A fitted model's guesses for real and hypothetical materials (not calculations):

compound; space group; functional; remark; predicted band gap [eV]
Br6KLaLi2; R3, No. 146; ML-r²SCAN+U; -; 4.49
Cu3Ga4NdO12; Im-3, No. 204; ML-r²SCAN+U+rVV10; 4f levels left out; 1.51
O32TiW7Zn16; C2, No. 5; ML-r²SCAN+U; -; 0.93
CoMn3; P-3m1, No. 164; ML-r2SCAN; -; 0.00
CoGa3Zr4; Pmm2, No. 25; ML-r2SCAN; -; 0.00
AuGa4Ta; Pmmm, No. 47; ML-r2SCAN; -; 0.00
FO5PSZn; P2_1, No. 4; ML-r²SCAN+D4; -; 5.43
N10Si7Sr; Pc, No. 7; ML-r²SCAN+rVV10; -; 4.34
Ba2Pd4InBi3; P-4m2; ML-r²SCAN+rVV10; -; 0.00
AuCo2Mg3; P4/mmm, No. 123; ML-r2SCAN; -; 0.00
CoSrY3; C2/m, No. 12; ML-r2SCAN; -; 0.00
CNNbZr; Pnma, No. 62; ML-r2SCAN; -; 0.00
HfPtAu; P4/mmm; ML-r2SCAN; -; 0.00
Al3Fe2Si4Mo; C2; ML-r2SCAN; -; 0.00
Pd6Al5Bi; Immm; ML-r2SCAN; -; 0.00
Al3NpPbPd3; Pm, No. 6; ML-r2SCAN; -; 0.00